Estimated by a model fitted to DFT

ML-predicted HSE06 run on monoclinic HfO2 [P21/c], complex of substitutional Ca on the Hf sublattice and a Be interstitial (remark: shallow levels aren't counted) finished: position of the 0/-2 level above the VBM = 4.9 eV